Machine-learning estimates (not simulated directly).

According to ML-r2SCAN+SOC, KLiPo (space group P4/nmm) has a k-linear conduction-band spin-splitting coefficient of 0.0000 eV Å.